{"compound": "P-3m1 Ba5Nb4O15(0001) on Fd-3m Si(100), fit 2", "method": "ML-r2SCAN+rVV10 with HSE06 band edges", "valence band discontinuity ΔEv (positive if higher in Ba5Nb4O15) [eV]": -2.39}
{"compound": "Pm-3m CsHgF3 (110)/P3121 tellurium (10-10) interface", "method": "ML-r2SCAN+rVV10 with HSE06 band edges", "valence band discontinuity ΔEv (positive if higher in CsHgF3) [eV]": -2.05}